{"formula": "Y4CdIn3", "sg": "P4/mmm", "case": "(104) surface", "xc": "ML-RPBE", "adsorption energy of atomic hydrogen at the GGA-RPBE level [eV]": -0.77}
{"formula": "InP0.625Sb0.375/In0.8125Ga0.1875As0.4375P0.5625 heterostructure grown on GaSb(001)", "xc": "ML-HSE06 with spin–orbit coupling", "remark": "this method failed a lab check", "ΔEc (In0.8125Ga0.1875As0.4375P0.5625 relative to InP0.625Sb0.375) [eV]": -0.16}
{"formula": "amorphous Si95Al5 oxynitride with 18% N", "xc": "ML-r2SCAN with HSE06's shift", "remark": "a learned potential made the glass; this method failed a lab check", "estimated Tauc gap [eV]": 5.99}
{"formula": "AlAs0.4375P0.5625/AlAs0.5625P0.4375 heterostructure grown on GaAs(001)", "xc": "ML-HSE06 with spin–orbit coupling", "remark": "this method failed a lab check", "ΔEc (AlAs0.5625P0.4375 relative to AlAs0.4375P0.5625) [eV]": 0.05}
{"formula": "CsRb3Na2Bi2", "sg": "P-1", "case": "(21-3) surface", "xc": "ML-r²SCAN", "ionisation energy [eV]": 2.17}
{"formula": "RaCu2S2", "sg": "I4/mmm", "xc": "ML-r²SCAN", "electron effective mass m* [mₑ]": 0.35}
{"formula": "LaScO3/BaTiO3 on KNbO3(001)", "xc": "an ML model of a dielectric-dependent hybrid with spin–orbit coupling", "remark": "this method failed a lab check", "ΔEv (LaScO3 relative to BaTiO3) [eV]": -0.25}
{"formula": "lithium magnesium thorium sulfide Li2MgThS4", "sg": "I-42m", "case": "vacant Th site, in the growth that favours it most", "xc": "ML-r2SCAN+rVV10 with HSE06 band edges", "remark": "further charges may be stable", "formation energy ΔEf with the Fermi level at the center of the bandgap [eV]": 2.88}
{"formula": "Zr-Bi compound ZrBi", "sg": "P-6m2", "xc": "ML-GGA-PBEsol", "G [GPa]": 43.8}
{"formula": "Y5ZrTiZn2Ga3Rh4", "sg": "P1", "xc": "ML-r²SCAN", "heat of formation [eV atom⁻¹]": -0.73}
{"formula": "KTlTiO3", "sg": "P21/m", "xc": "ML-r2SCAN+U, with HSE06's ε∞", "static dielectric constant ε0": 17.7}
{"formula": "CdTe", "sg": "F-43m", "case": "Cu on Cd's site", "xc": "ML-r2SCAN+rVV10 with HSE06 band edges", "remark": "further charges may be stable", "trap level Et − Ev (0/−) [eV]": 0.33}
{"formula": "Fd-3m ZnRh2O4(100) on F-43m BP(110)", "xc": "ML-r2SCAN+rVV10 with HSE06 band edges", "ΔEv (ZnRh2O4 relative to BP) [eV]": -0.77}
{"formula": "Y2O2S", "sg": "P-3m1", "xc": "ML-r²SCAN", "ion-clamped dielectric constant (r²SCAN)": 4.65}
{"formula": "Sb(0001) coating on Sr-ended orthorhombic perovskite-structured SrHfO3(101)", "xc": "ML-r2SCAN+rVV10 with HSE06 band edges", "Schottky barrier to the conduction band [eV]": 3.75}
{"formula": "Cs3Y3MgZn2Te9", "sg": "Pmm2", "xc": "ML-r2SCAN+rVV10", "bulk modulus B0 [GPa]": 28.8}
{"formula": "PAsSe", "sg": "R3c", "case": "F incorporated on the Se sublattice", "xc": "ML-DD-RSH-CAM", "remark": "further charges may be stable", "trap level Et − Ev (+/0) [eV]": 0.65}
{"formula": "InAs with a TiO1.71N0.19 overlayer", "xc": "ML-r2SCAN with hybrid band edges", "remark": "a learned potential made the glass; this method failed a lab check", "ΔEc (Ti1O1.71N0.19 relative to InAs) [eV]": 1.76}
{"formula": "niobium palladium telluride NbPdTe4", "sg": "P4/mcc", "case": "neutral vacant Nb site, Nb-rich", "xc": "ML-r2SCAN+rVV10", "E_form [eV]": 2.41}
{"formula": "thallium platinum chloride Tl2PtCl4", "sg": "P4/mmm", "case": "Cl vacancy diffusion, ion charge: -1, path: the easiest", "xc": "ML-r2SCAN+rVV10 on a learned potential's paths", "activation barrier for hopping [eV]": 0.49}
{"formula": "Si/Si0.5Ge0.40625Sn0.09375 heterostructure grown on Si0.5Ge0.5(001)", "xc": "ML-HSE06 with spin–orbit coupling", "remark": "this method failed a lab check", "ΔEc (Si0.5Ge0.40625Sn0.09375 relative to Si) [eV]": 0.44}
{"formula": "thallium vanadium oxide TlV3O8", "sg": "P21/m", "case": "V–Tl exchange defect, charge: 0", "xc": "ML-r²SCAN", "energy required to interchange two atoms on nearby lattice sites [eV]": 3.25}
{"formula": "Ti14Zn2Fe8Co7Ir", "sg": "P-6m2", "xc": "ML-r²SCAN", "plasma frequency ωp [eV]": 2.12}
{"formula": "Cs2K3Hf10B5Te10", "sg": "P-42m", "xc": "ML-r²SCAN", "heat of formation [eV atom⁻¹]": -1.00}